Estimates for ideal, clean interfaces

Cmcm Y$_{3}$Ge$_{4}$ (001) covered by Pmmn Cu$_{3}$Ge (001) by surrogate r²SCAN+rVV10 -> work of separation 2.13 J/m²
I$\bar{4}$2d CuPN$_{2}$ (110) covered by P4/mbm Nb$_{3}$Si$_{2}$ (110) by surrogate r²SCAN+rVV10 (remark: this method failed a lab check: work of separation) -> work of separation 3.73 J/m²
V (110) on top of ZnF$_{2}$ (100) (rutile structure) by surrogate r²SCAN+rVV10 (remark: this method has passed no lab check, and failed one on pairs that react) -> work of separation 2.57 J/m²
P6$_{3}$/mmc Pm (0001) covered by Pbcn Mo$_{2}$C (101) by surrogate r²SCAN+rVV10 -> work of separation 3.5 J/m²